Machine-learning estimates, not calculations

* SrNbO3 (010) (Pnma) with a WSi2 (001) (I4/mmm) overlayer: ML-estimated r2SCAN+rVV10 interfacial work of separation 2.2 J m⁻²
* Na (111) (Im-3m) with a Ho (0001) (P6_3/mmc) overlayer: ML-estimated r2SCAN+rVV10 interfacial work of separation 1.17 J m⁻²
* Ta3B2 (111) (P4/mbm) with a Ru (10-10) (P6_3/mmc) overlayer: ML-estimated r2SCAN+rVV10 interfacial work of separation 6.27 J m⁻²
* ScSe (100) (Fm-3m) with an YB12 (100) (Fm-3m) overlayer: ML-estimated r2SCAN+rVV10 interfacial work of separation 2.11 J m⁻²
* SrSn (010) (Cmcm) with a Po (100) (Pm-3m) overlayer: ML-estimated r2SCAN+rVV10 interfacial work of separation 1.01 J m⁻²
* Na (110) bonded to MgO (001) (rock salt type): ML-estimated r2SCAN+rVV10 (remark: this method failed a lab check: a work of adhesion's change between two substrates) interfacial work of separation 0.21 J m⁻²
* Mo3Ge (100) (Pm-3n) with a Nb4N5 (001) (I4/m) overlayer: ML-estimated r2SCAN+rVV10 interfacial work of separation 3.36 J m⁻²
* Zn (0001) bonded to La2SiO5 (−101) (X1 oxyorthosilicate type): ML-estimated r2SCAN+rVV10 (remark: this method failed a lab check: a work of adhesion's change between two substrates) interfacial work of separation 0.69 J m⁻²
* Cu2GeTe3 (121) (Imm2) with a ScRh3 (111) (Pm-3m) overlayer: ML-estimated r2SCAN+rVV10 interfacial work of separation 2.68 J m⁻²
* Hf3AlN (001) (Cmcm) with a PdTe (10-10) (P6_3/mmc) overlayer: ML-estimated r2SCAN+rVV10 interfacial work of separation 2.46 J m⁻²
* SiO2 (100) (I-42d) with a Ti2O (10-10) (P-3m1) overlayer: ML-estimated r2SCAN+rVV10 (remark: this method failed a lab check: work of separation) interfacial work of separation 3.19 J m⁻²
* Co (100) (Fm-3m) with a Sn (100) (I4_1/amd) overlayer: ML-estimated r2SCAN+rVV10 interfacial work of separation 2.93 J m⁻²
* Co2FeAl (110) (Fm-3m) with a PrHg (110) (Pm-3m) overlayer: ML-estimated r2SCAN+rVV10 interfacial work of separation 2.94 J m⁻²
* Pm-3m TbMg(111) on P63/mmc Ho(0001): ML-estimated r2SCAN+rVV10 interfacial work of separation 2.04 J m⁻²
* P213 FeSi(100) on P-3m1 BaMg2As2(10-11): ML-estimated r2SCAN+rVV10 interfacial work of separation 1.76 J m⁻²
* Cu (111) (Fm-3m) with a Nb (111) (Im-3m) overlayer: ML-estimated r2SCAN+rVV10 interfacial work of separation 3.37 J m⁻²